formula, symmetry, method, enthalpy of formation [eV atom⁻¹]
Ce3Mn3Bi4, I-43d, ML-r²SCAN+rVV10, -0.60